Machine-learning estimates for materials that may not exist (not simulated directly)

With ML-RPBE, we obtain for a (110) slab of AgBi3Mo6Ru2 (space group Fm-3m) a ΔE_CO* (RPBE) of -1.55 eV.
With ML-RPBE, we obtain for a (001) slab of Nb3Tc2Tl (space group P4/mmm) a RPBE-calculated chlorine adsorption energy ΔE_Cl* of -1.59 eV.
Calculations on the (102) surface of CaSnAs2 (space group I-42d) with an ML model of the study of adsorption in HSE06+D4 (starting from r²SCAN+rVV10's structures) yield a HSE06-D4 adsorption energy of CO of -0.54 eV.
With ML-RPBE, we obtain for a (121) slab of CuAg2Ga8 (space group Immm) a RPBE-calculated hydrogen adsorption energy ΔE_H* of 0.33 eV.